Estimates from a network trained on simulations for materials that may not exist (not simulated directly):

ML-r2SCAN gives SrAl2C2 in P-3m1 an electronic contribution to the dielectric constant of 8.4.
ML-HSE06+SOC gives the junction between InxGa1−xAs (x = 0.375) and In0.5625Al0.125Ga0.3125As grown on InAs(001) (remark: this method failed a lab check) a conduction-band offset (In0.5625Al0.125Ga0.3125As minus In0.375Ga0.625As) of 0.12 eV.
ML-r2SCAN with HSE06 band edges gives substitutional Ag on the Zn site in AlPSeZn in #160 (in the growth limit that most favours this defect) (remark: further charges may be stable) a formation energy for EF in the middle of the band gap of 0.52 eV.
ML-r2SCAN with HSE06 band edges gives the AuCu3/O-terminated diamond(001) contact (remark: this method failed a lab check) an electron injection barrier of 3.14 eV.